Output of a DFT surrogate for real and hypothetical materials:

[ML-r2SCAN+rVV10 with HSE06 band edges] KLaTe2 (R-3m, #166), F on the Te site (F_Te), under the most favorable growth conditions for the defect (remark: further charges may be stable): formation energy with Fermi level in mid gap = 0.40 eV
[ML-DFT-r2SCAN] TlCaTe2 (Pnma, #62): hole mass = 0.85 m_e
[ML-r2SCAN with HSE06's shift] hafnium lutetium oxynitride glass (Lu/(Hf+Lu) = 0.26, N/(N+O) = 0.35) (remark: a learned potential made the glass; this method failed a lab check): predicted Tauc gap = 3.54 eV
[ML-r2SCAN with HSE06 band edges] TlPr3O6 (P21/m, #11), Tl-site vacancy (V_Tl) (remark: further charges may be stable; 4f levels left out): transition level above valence band (0/-1) = 1.22 eV